Properties predicted by machine learning for real and hypothetical materials:

When Fe8O4Sr in I4/mmm is calculated with ML-DFT-r2SCAN, the bare conduction-electron plasma energy E_p is 2.02 eV.

When Co9Cu3Ga6Rh2Zn4 in R-3 is calculated with ML-DFT-r2SCAN, the bare conduction-electron plasma energy E_p is 3.65 eV.

We ran ML-DFT-r2SCAN on FeSi5Ti4 in P4/mmm and found that its bare conduction-electron plasma energy E_p is 2.65 eV.

We ran ML-DFT-r2SCAN on Y2Co14Ga3 in R3m and found that its bare conduction-electron plasma energy E_p is 3.18 eV.

We ran ML-DFT-r2SCAN on BiMoZr in P4/nmm and found that its bare conduction-electron plasma energy E_p is 3.72 eV.

We ran ML-DFT-r2SCAN on GaGeIr in R-3m and found that its bare conduction-electron plasma energy E_p is 6.51 eV.

We ran ML-DFT-r2SCAN on GaRh3 in I4/mmm and found that its bare conduction-electron plasma energy E_p is 3.17 eV.

We ran ML-DFT-r2SCAN on Pt2Sb3Sr3 in Cmcm and found that its bare conduction-electron plasma energy E_p is 2.62 eV.

We ran ML-DFT-r2SCAN on In2Pd2Pt3 in C2/m and found that its bare conduction-electron plasma energy E_p is 5.46 eV.

When Cr3OsRh4 in I4/mmm is calculated with ML-DFT-r2SCAN, the bare conduction-electron plasma energy E_p is 4.67 eV.

We ran ML-DFT-r2SCAN on AuCLa4Ru in Cmcm and found that its bare conduction-electron plasma energy E_p is 2.46 eV.

When Ca2NiRuSn4 in Amm2 is calculated with ML-DFT-r2SCAN, the bare conduction-electron plasma energy E_p is 3.79 eV.

When CaAu2SnGa in I-4m2 is calculated with ML-DFT-r2SCAN, the bare conduction-electron plasma energy E_p is 6.08 eV.

When Ni3Sb2Te2 in Cm is calculated with ML-DFT-r2SCAN, the bare conduction-electron plasma energy E_p is 4.35 eV.

When Ba4Ga2Ir in C2/m is calculated with ML-DFT-r2SCAN, the bare conduction-electron plasma energy E_p is 2.09 eV.

We ran ML-DFT-r2SCAN on AlCu2 in I4_1/amd and found that its bare conduction-electron plasma energy E_p is 7.83 eV.

When CaCuZn2 in Cmmm is calculated with ML-DFT-r2SCAN, the bare conduction-electron plasma energy E_p is 6.40 eV.

When In8La3Sn3 in R3m is calculated with ML-DFT-r2SCAN, the bare conduction-electron plasma energy E_p is 3.15 eV.

When Ca2Ir4P5Pd2 in I4/mmm is calculated with ML-DFT-r2SCAN, the bare conduction-electron plasma energy E_p is 3.17 eV.

We ran ML-DFT-r2SCAN on HfMo4V in P4/mmm and found that its bare conduction-electron plasma energy E_p is 6.23 eV.

We ran ML-DFT-r2SCAN on InPt6Sc in P4/mmm and found that its bare conduction-electron plasma energy E_p is 4.59 eV.

When Sc3CdC in Cmcm is calculated with ML-DFT-r2SCAN, the bare conduction-electron plasma energy E_p is 2.41 eV.

We ran ML-DFT-r2SCAN on Cu3GaMn2 in R-3m and found that its bare conduction-electron plasma energy E_p is 4.35 eV.

We ran ML-DFT-r2SCAN on NiRuY2 in Amm2 and found that its bare conduction-electron plasma energy E_p is 2.46 eV.

When Sr4ZnAu3 in Pmm2 is calculated with ML-DFT-r2SCAN, the bare conduction-electron plasma energy E_p is 3.82 eV.

We ran ML-DFT-r2SCAN on RhPdAs4 in P2/m and found that its bare conduction-electron plasma energy E_p is 3.80 eV.

When AlPdZr in P-62m is calculated with ML-DFT-r2SCAN, the bare conduction-electron plasma energy E_p is 2.83 eV.

When HSe4Y5 in I4/mmm is calculated with ML-DFT-r2SCAN, the bare conduction-electron plasma energy E_p is 4.08 eV.

We ran ML-DFT-r2SCAN on NiScSi2 in Cmcm and found that its bare conduction-electron plasma energy E_p is 4.53 eV.

We ran ML-DFT-r2SCAN on ZrHfCuGa in F-43m and found that its bare conduction-electron plasma energy E_p is 2.60 eV.

We ran ML-DFT-r2SCAN on AgAl3La2Pd3Pt5 in P-4m2 and found that its bare conduction-electron plasma energy E_p is 3.85 eV.

When Co5Li in I4_1/a is calculated with ML-DFT-r2SCAN, the bare conduction-electron plasma energy E_p is 6.04 eV.